All values below are estimates from a machine-learned model of what the named method would give, not calculations or measurements. Some random noise has been added.

This section concerns the vacancy-dopant cluster As4V in Si (Fd-3m) after capturing the Fe interstitial, whose interstitial trapping energy (energy before capture minus energy after, neutral charge states throughout) in estimated HSE06 is 2.0 eV.
Evaluating the pairwise binding energy for monolayer MoTe2 containing an added S atom on top of the layer and one Na atom in place of a host Te atom as nearest neighbours (remark: all defects neutral) with estimated HSE06 gives 3.61 eV.
For a complex of a single O interstitial and the Pd_Ti substitutional defect at nearest-neighbour separation in rutile TiO2 (remark: all defects neutral), the pair binding energy at the estimated HSE06 level of theory is 0.2 eV.
This section concerns W(110)/molybdenum disilicide-type WSi2(101) with 1.3e15 atoms/cm² of C between film and substrate (remark: not checked against measurements), whose relaxed adhesion energy (work per area to split the interface, minimized over which surface keeps the impurity) in estimated r2SCAN is 2.5 J/m².
Estimated HSE06 | As on the Si sublattice and Re substituting for Si in adjacent positions in the Si (Fd-3m) lattice | binding energy (separated minus paired, all defects neutral) | 1.57 eV
Estimated total binding energy (neutral cluster relative to all its separate neutral parts, positive if bound) for the SnAs2V cluster in silicon (estimated HSE06): 4.4 eV.
According to estimated r2SCAN, the interfacial segregation energy for C occupying one Si site where TaSn2 meets SiGe(001) (remark: an idealized interface) equals about -0.7 eV.
For a system consisting of the nearest-neighbour pair of the Zr-on-Si substitution and an extra S atom between lattice sites in Si (remark: all defects neutral), the estimated HSE06 defect-pair binding energy is 2.2 eV.
The estimated r2SCAN functional places the work of separation for Co(0001)/fluorite-type CaF2(111) with F at a coverage of 0.43 ML between film and substrate (remark: not checked against measurements) at 0.18 J/m².
For a system consisting of a monovacancy with three Si substituted in its first shell in germanium after capturing a single Na interstitial, the estimated HSE06 sequential binding energy (energy with which the preformed neutral cluster holds one further neutral interstitial) is 1.37 eV.
What does estimated HSE06 give for the pair binding energy (energy of the isolated neutral defects minus that of the neutral pair) of the Mo_Ga substitutional defect and the Zr_i defect side by side in GaAs (F-43m)? 1.3 eV.
Note on substitutional Ni on the Al site as a nearest neighbour of the Re_Al substitutional defect in zinc-blende AlAs: neutral-pair binding energy with estimated HSE06 is about 0.6 eV.
